Estimated by a model fitted to DFT

When hexagonal TiB₂ (101̄2) on an orthorhombic CaAg (010) substrate is calculated with ML-predicted r2SCAN+rVV10, the work of separation is 2.26 J/m^2. When bcc Ra (110) on an A15 Cr₃Si (110) substrate is calculated with ML-predicted r2SCAN+rVV10, the work of separation is 1.85 J/m^2. We ran ML-predicted r2SCAN+rVV10 on hexagonal Nb₃Se₄ (101̄0) on an orthorhombic VB (010) substrate and found that its work of separation is 2.42 J/m^2. We ran ML-predicted r2SCAN+rVV10 on Ce (111)/HfO₂ (100) (polar orthorhombic hafnia structure) (remark: this method failed a lab check: a work of adhesion's change between two substrates) and found that its work of separation is 2.05 J/m^2. When R-3c LaCuO3(01-12) on Cmcm TiSi2(010) is calculated with ML-predicted r2SCAN+rVV10, the work of separation is 5.71 J/m^2. We ran ML-predicted r2SCAN+rVV10 on tetragonal Ta₃B₂ (100) on a cubic PtAl (111) substrate and found that its work of separation is 4.84 J/m^2. We ran ML-predicted r2SCAN+rVV10 on orthorhombic ScGe₂ (010) on a cubic Co₂MnSi (211) substrate and found that its work of separation is 3.39 J/m^2. We ran ML-predicted r2SCAN+rVV10 on I41/amd Sn(110) on Pm-3m FeCo(110) and found that its work of separation is 2.71 J/m^2. We ran ML-predicted r2SCAN+rVV10 on Pm-3m VRh3(100) on Fm-3m Cu(111) and found that its work of separation is 4.06 J/m^2. We ran ML-predicted r2SCAN+rVV10 on β′-TaRu (110) on a hexagonal PdTe (101̄0) substrate and found that its work of separation is 2.94 J/m^2. We ran ML-predicted r2SCAN+rVV10 on Immm Rb2PtS2(011) on Cmcm AgCuS(010) and found that its work of separation is 0.36 J/m^2. When Pm-3n V3Sb(110) on Fm-3m SrTe(100) is calculated with ML-predicted r2SCAN+rVV10 (remark: this method failed a lab check: work of separation), the work of separation is 1.31 J/m^2. We ran ML-predicted r2SCAN+rVV10 on hexagonal PtSb (101̄1) on a fcc Pt (110) substrate and found that its work of separation is 3.32 J/m^2. When cubic YN (100) on a rock-salt MgO (100) substrate is calculated with ML-predicted r2SCAN+rVV10, the work of separation is 0.56 J/m^2. When α-Pa (110) on a tetragonal CdAs₂ (110) substrate is calculated with ML-predicted r2SCAN+rVV10 (remark: this method failed a lab check: work of separation), the work of separation is 2.6 J/m^2. We ran ML-predicted r2SCAN+rVV10 on cubic Pd₁₆S₇ (110) on a fluorite-type PtIn₂ (110) substrate and found that its work of separation is 2.49 J/m^2.